| Formula | Symmetry | System | Functional | Remark | Result |
|---|---|---|---|---|---|
| C2H3KO3 | P21/c | (11-1) surface, from the bulk band edges | ML-HSE06 | - | VBM depth below vacuum 6.7 eV |
| Cr16 Gd1 Nd12 O48 Sm3 | P21, #4 | - | ML-r²SCAN+U | without LO-TO splitting | highest phonon wavenumber at q = 0 (without LO–TO splitting) 733 1/cm |